Rough figures, taken from calculations and perturbed at random.

The table lists the approximate HSE06 binding energy of the complex (neutral defects, positive means attraction) for Al on Ga's site next to Sn on Ga's site in InGaZnO4 (P2/m, an ordered alloy) as -0.22 eV.
This section concerns a defect pair of a magnesium atom occupying an aluminum lattice site and a fluorine atom occupying an oxygen lattice site in rhombohedral LaAlO₃ (R3̄c), whose binding energy of the complex (neutral defects, positive means attraction) in approximate HSE06 is 5.24 eV.
The approximate HSE06 functional places the binding energy of the complex (neutral defects, positive means attraction) for a defect pair of a titanium atom occupying an aluminum lattice site and a germanium atom occupying an aluminum lattice site in AlN at 0.80 eV.
Q: What is the approximate HSE06 binding energy of the complex (neutral defects, positive means attraction) for a defect pair of an iron atom occupying a gallium lattice site and an arsenic atom occupying a nitrogen lattice site in GaN? A: about 0.2 eV.
